Approximate values from a learned model

Ga2 Mg3 O8 Sn1 [P2/m], (0 0 1)-oriented surface | ML-r2SCAN | ionization energy: 7.16 eV
CsW3Cl9 [P-3], (01-11) surface | ML-r2SCAN+rVV10 | ionization energy: 5.83 eV
O6 Pb1 Ti2 [P$\bar{3}$1m], (10$\bar{1}$1)-oriented surface | ML-r2SCAN | ionization energy: 7.59 eV
Be1 In4 P4 S1 [R3m], (11$\bar{2}$0)-oriented surface | ML-r2SCAN+rVV10 | ionization energy: 5.46 eV